In place of calculations or measurements, all entries below give a machine-learned model's estimate of what the named method would yield. Some random noise has been added.

According to ML-predicted HSE06, the association energy (energy released on pairing, with all species neutral) for the 1NN complex of one Zr atom in an interstitial position with Pd substituting for N in orthorhombic Si2N2O equals 3.0 eV.
In the case of O at an interstitial site in the first coordination shell of a single Sr atom replacing Zn in zinc-blende ZnS, the neutral-pair binding energy (positive when the pair is more stable than its separate neutral parts) from ML-predicted HSE06 is 1.2 eV.
For bulk hexagonal BN with Mg at a site normally held by B sitting right next to the Zn_i defect (remark: all defects neutral), the defect-defect binding energy expected from ML-predicted HSE06 is 6.99 eV.
For reference, the ML-predicted HSE06 pairing energy (isolated neutral defects minus neutral pair, positive if bound) for Si on the Ca sublattice and Cl substituting for F side by side in fluorite CaF2 is 0.8 eV.
Note that the ML-predicted HSE06 defect-pair binding energy (all species neutral, positive for attraction) for CaF2 (Fm-3m) containing Y on the Ca sublattice and Sb occupying one F site as nearest neighbours is 3.90 eV.
Density functional theory with ML-predicted HSE06 puts the pair binding energy (neutral charge states, negative if unbound) for the nearest-neighbour configuration of a single Ni atom replacing Si and the C vacancy in 3C-SiC at 3.8 eV.
Applied to the H_C substitutional defect paired with Au occupying one Si site at nearest-neighbour distance in 3C-SiC, ML-predicted HSE06 gives the neutral binding energy (referenced to the two isolated neutral defects, positive if pairing is favoured) as about 3.17 eV.
The ML-predicted HSE06 result for the neutral-pair binding energy of the Ni_i defect paired with the H_O substitutional defect at nearest-neighbour distance in monoclinic HfO2 is 2.5 eV.
The ML-predicted HSE06 value of the pair binding energy (energy of the isolated neutral defects minus that of the neutral pair) for Li at a site normally held by Ga paired with a single O interstitial at nearest-neighbour distance in GaAs is 0.7 eV.
Density functional theory with ML-predicted HSE06 puts the pairing energy (isolated neutral defects minus neutral pair, positive if bound) for a single P atom replacing Zn directly beside an extra Zr atom between lattice sites in zinc-blende ZnTe at about 2.7 eV.
In the case of B on the Ce sublattice and an interstitial Zn atom on neighbouring sites in CeO2 (Fm-3m) (remark: all defects neutral), the defect-pair binding energy from ML-predicted HSE06 is about 3.6 eV.
At the ML-predicted HSE06 level, the binding energy for an extra Ta atom between lattice sites with interstitial Al as its nearest neighbour in Sc2O3 (Ia-3) (remark: all defects neutral) is 0.7 eV.
Modelling the Sc interstitial and Te on the O sublattice in adjacent positions in the α-Al2O3 lattice with ML-predicted HSE06, one finds that the binding energy (cost of moving the two defects far apart, all species neutral) is about 0.9 eV.
Next is the first-neighbour pair formed by Sc on the W sublattice and the Nb adatom in monolayer WS2, where ML-predicted HSE06 puts the neutral binding energy (referenced to the two isolated neutral defects, positive if pairing is favoured) at about 1.4 eV.
